Learned estimates of DFT results (not calculations).

Q: What does ML-r2SCAN+U give for the (201) surface plane of Ni<sub>2</sub>CoO<sub>2</sub>(BO<sub>3</sub>) ludwigite (from the bulk band edges)?
A: The E<sub>vac</sub> − E<sub>VBM</sub> is 5.84 eV.

Q: What does ML-r2SCAN+rVV10 give for Fd-3m LuIr2(100) on I41/a CaWO4(001) (remark: this method failed a lab check)?
A: The ideal work of separation (W<sub>sep</sub>) is 1.71 J m-2.

Q: What does ML-GW (G₀W₀@r2SCAN) give for CsPbSe<sub>3</sub> (space group P-1)?
A: The predicted VBM–CBM gap is 1.62 eV.

Task: estimate the ML-r2SCAN+rVV10 with HSE06 band edges result for Ir(111) on LiF(110) (rock salt structure).
Answer: φ<sub>Bn</sub> 6.54 eV

Q: What does ML-PBEsol + SOC give for MoAl<sub>5</sub> (space group P6<sub>3</sub>22)?
A: The electron-phonon resistivity at 300 K is 11.8 micro-ohm cm.

Q: What does ML-r2SCAN+U, with HSE06's ε∞ give for BaSrNiWO6 (space group F-43m)?
A: The static relative permittivity is 24.0.

Q: What does ML-r2SCAN+rVV10 give for a neutral Ag vacancy in ErAg3Se3 (space group R-3) (Ag-rich)?
A: The energy of formation is 0.57 eV.

Task: estimate the ML-r2SCAN meta-GGA result for In<sub>2</sub>TmRu<sub>2</sub> (space group I4/mmm).
Answer: heat of formation -0.27 eV atom⁻¹

Q: What does ML-r2SCAN meta-GGA give for Mo<sub>5</sub>O<sub>14</sub>Cl<sub>2</sub> (space group Cm)?
A: The heat of formation is -1.94 eV atom⁻¹.

Q: What does ML-r2SCAN meta-GGA give for La<sub>3</sub>YSn<sub>2</sub> (space group Pnna)?
A: The K<sub>0</sub> is 47.9 GPa.

Q: What does ML-r2SCAN+U give for HfTiF<sub>7</sub> (space group Amm2)?
A: The shear modulus of elasticity is 42.3 GPa.

Task: estimate the ML-r2SCAN+rVV10 result for BaCuSnP (space group P4/nmm).
Answer: heat of formation -0.62 eV atom⁻¹